These calculated values have been blurred a little, so none is exact.

Evaluating the hole barrier from the lower sheet into the upper for In2Se3-oct on GeI2 (remark: this method failed a lab check: barrier for holes) with approximate r2SCAN+rVV10 with HSE06 band edges gives 0.8 eV.
In the case of the 2D heterostructure W$_{0.25}$Mo$_{0.75}$Se$_{2}$/ZrS$_{2}$ (remark: this method failed a lab check: barrier for holes), the hole barrier from the lower sheet into the upper from approximate r2SCAN+rVV10 with HSE06 band edges is about -1.24 eV.
Here the hole barrier from the lower sheet into the upper for MoTe2 on MgPSe3 (remark: this method failed a lab check: barrier for holes) is given by approximate r2SCAN+rVV10 with HSE06 band edges as -0.7 eV.
For a system consisting of the 2D heterostructure W$_{0.75}$Mo$_{0.25}$S$_{2}$/WSe$_{2}$ (remark: this method failed a lab check: barrier for holes), the approximate r2SCAN+rVV10 with HSE06 band edges hole barrier from the lower sheet into the upper is about 0.2 eV.
The table lists the approximate r2SCAN+rVV10 with HSE06 band edges hole barrier from the lower sheet into the upper for the 2D heterostructure GaSe/HfSSe (remark: this method failed a lab check: barrier for holes) as about 0.5 eV.
For the 2D heterostructure PtSSe/ZrS$_{2}$ (remark: this method failed a lab check: barrier for holes), approximate r2SCAN+rVV10 with HSE06 band edges gives the hole barrier from the lower sheet into the upper as -1.06 eV.
The hole barrier from the lower sheet into the upper that approximate r2SCAN+rVV10 with HSE06 band edges assigns to WSSe on MoS2 (remark: this method failed a lab check: barrier for holes) is about -1.0 eV.
Within the approximate r2SCAN+rVV10 with HSE06 band edges approximation, the hole barrier from the lower sheet into the upper for the 2D heterostructure HfS$_{2}$/PdSe$_{2}$ (remark: this method failed a lab check: barrier for holes) takes the value 0.68 eV.
With exchange and correlation described by approximate r2SCAN+rVV10 with HSE06 band edges, the hole barrier from the lower sheet into the upper for the 2D heterostructure ZrSSe/HfSe$_{2}$ (remark: this method failed a lab check: barrier for holes) is 0.24 eV.
The hole barrier from the lower sheet into the upper for the 2D heterostructure SnO/BiBrTe (remark: this method failed a lab check: barrier for holes), according to approximate r2SCAN+rVV10 with HSE06 band edges, is about 0.55 eV.
If approximate r2SCAN+rVV10 with HSE06 band edges is used for the 2D heterostructure SnS$_{2}$/WS$_{2}$ (remark: this method failed a lab check: barrier for holes), the resulting hole barrier from the lower sheet into the upper is about 1.6 eV.
Approximate r2SCAN+rVV10 with HSE06 band edges hole barrier from the lower sheet into the upper for the 2D heterostructure ZrNCl/SbI$_{3}$ (remark: this method failed a lab check: barrier for holes): about 0.9 eV.
If approximate r2SCAN+rVV10 with HSE06 band edges is used for the 2D heterostructure GeSe/PbI$_{2}$ (remark: this method failed a lab check: barrier for holes), the resulting hole barrier from the lower sheet into the upper is about -2.0 eV.
According to approximate r2SCAN+rVV10 with HSE06 band edges, the hole barrier from the lower sheet into the upper for the 2D heterostructure Cu$_{2}$WS$_{4}$/MoSTe (remark: this method failed a lab check: barrier for holes) equals about 2.13 eV.
Note on the 2D heterostructure MoSeTe/WS$_{2}$ (remark: this method failed a lab check: barrier for holes): hole barrier from the lower sheet into the upper with approximate r2SCAN+rVV10 with HSE06 band edges is about -0.71 eV.
For SnS on BiClTe (remark: this method failed a lab check: barrier for holes), we find the approximate r2SCAN+rVV10 with HSE06 band edges hole barrier from the lower sheet into the upper to be -0.8 eV.
In approximate r2SCAN+rVV10 with HSE06 band edges, the hole barrier from the lower sheet into the upper associated with the 2D heterostructure PbI$_{2}$/BiBrTe (remark: this method failed a lab check: barrier for holes) is about 1.09 eV.
